{"formula": "Ga2YLi2Rb3Te5S2", "sg": "P2_1", "case": "(10-2) slab", "xc": "ML-DFT-r2SCAN", "E_surf [J/m2]": 0.28}
{"formula": "Ta2Y4O11", "sg": "R-3", "case": "(0001) slab", "xc": "ML-DFT-r2SCAN", "E_surf [J/m2]": 0.98}
{"formula": "C5H5NS", "sg": "P2_1/c", "case": "(10-1) slab", "xc": "ML-r2SCAN+rVV10", "E_surf [J/m2]": 0.13}
{"formula": "Mo2CeLaC3", "sg": "P2_1/c", "case": "(010) slab", "xc": "ML-DFT-r2SCAN", "E_surf [J/m2]": 1.66}
{"formula": "CrMgP2", "sg": "R-3m", "case": "(10-14) slab", "xc": "ML-DFT-r2SCAN", "E_surf [J/m2]": 0.67}
{"formula": "FeLiGe", "sg": "F-43m", "case": "(100) slab", "xc": "ML-DFT-r2SCAN", "E_surf [J/m2]": 0.98}
{"formula": "CuPtPdMn", "sg": "I-4m2", "case": "(100) slab", "xc": "ML-DFT-r2SCAN", "E_surf [J/m2]": 1.86}
{"formula": "V5Ga10Fe3Co20Cu2", "sg": "I41/amd", "case": "(001) surface", "xc": "ML-DFT (LDA)", "E_surf [J/m2]": 2.66}
{"formula": "IrFe8Ga9Al16", "sg": "P-4m2", "case": "(113) slab", "xc": "ML-DFT-r2SCAN", "E_surf [J/m2]": 1.47}
{"formula": "GeBPO5", "sg": "Pna21", "case": "(100) surface", "xc": "ML-r2SCAN+rVV10", "E_surf [J/m2]": 0.36}
{"formula": "CuMgCaBaF8", "sg": "P-1", "case": "(101) slab", "xc": "ML-DFT-r2SCAN", "E_surf [J/m2]": 0.55}
{"formula": "Na7O6P", "sg": "Cm", "case": "(111) slab", "xc": "ML-DFT-PBEsol", "E_surf [J/m2]": 0.39}
{"formula": "YMg6Ag4", "sg": "P-6m2", "case": "(20-21) surface", "xc": "ML-DFT-r2SCAN", "E_surf [J/m2]": 0.91}
{"formula": "Ge2WO6", "sg": "C2/m", "case": "(31-2) slab", "xc": "ML-r2SCAN+rVV10", "E_surf [J/m2]": 1.31}
{"formula": "Ni7Ca8K14F44", "sg": "P1", "case": "(01-2) slab", "xc": "ML-r2SCAN+U", "E_surf [J/m2]": 0.51}
{"formula": "Ga2Ca4Si5", "sg": "P2/m", "case": "(001) slab", "xc": "ML-DFT-r2SCAN", "E_surf [J/m2]": 0.85}
{"formula": "AlMgF5", "sg": "C2/c", "case": "(110) slab", "xc": "ML-DFT-r2SCAN", "E_surf [J/m2]": 0.69}
{"formula": "PdRhMn6", "sg": "P4/mmm", "case": "(113) slab", "xc": "ML-DFT-r2SCAN", "E_surf [J/m2]": 1.84}
{"formula": "Rh3RuY2Si4", "sg": "P-4m2", "case": "(001) slab", "xc": "ML-DFT-r2SCAN", "E_surf [J/m2]": 1.74}
{"formula": "Zr2Se", "sg": "I4/mmm", "case": "(110) slab", "xc": "ML-r2SCAN+rVV10", "E_surf [J/m2]": 1.35}
{"formula": "GaSr2BaS", "sg": "Pnma", "case": "(001) slab", "xc": "ML-r2SCAN+rVV10", "E_surf [J/m2]": 0.51}
{"formula": "AgPd2Ti", "sg": "Pmmn", "case": "(001) slab", "xc": "ML-DFT-r2SCAN", "E_surf [J/m2]": 1.36}
{"formula": "Mg3TiGe2N6", "sg": "Pna21", "case": "(100) surface", "xc": "ML-DFT-r2SCAN", "E_surf [J/m2]": 1.75}
{"formula": "EuIn3", "sg": "Pmmn", "case": "(100) surface", "xc": "ML-r2SCAN+rVV10", "E_surf [J/m2]": 0.85}